Surrogate-model predictions for materials that may not exist.

crystal  symmetry  case  functional  remark  result
amorphous SiO2/HfO2 with a mixed-oxide dipole layer (75% Nb, 25% In)  -  -  ML-r²SCAN  a learned potential made the glass; this method failed a lab check; the HfO2 is largely crystalline  gate threshold voltage shift -0.18 V
GeSi7  P-43m  arsenic on the germanium site (AsGe)  ML-r²SCAN with HSE06 band edges  further charges may be stable  (-/0) thermodynamic transition level above the valence band edge 1.4 eV
CaInSi  P63/mmc  -  ML-r²SCAN  -  estimated E_g 0.0 eV
AlSb2La  P4/mmm  -  ML-r²SCAN+rVV10  -  incompressibility 64 GPa
Al2Te2S  P-62m  -  ML-r²SCAN  -  electronic contribution to the dielectric constant from r2SCAN 5.8
In0.75Al0.25As/In0.0625Al0.9375As on GaSb(001)  -  -  ML-HSE06 + spin-orbit coupling  this method failed a lab check  band offset CBM(second layer) − CBM(first layer) 0.5 eV
CaLaCrO4  I4mm  temperature: 300 K  ML-r²SCAN+U  -  lattice thermal conductivity κ_pure of isotopically pure material 5 W/(m·K)
amorphous Ge49W32Si13Ga6 oxide  -  -  ML-r²SCAN with HSE06's shift  a learned potential made the glass; this method failed a lab check  estimated Tauc-plot optical bandgap 4.5 eV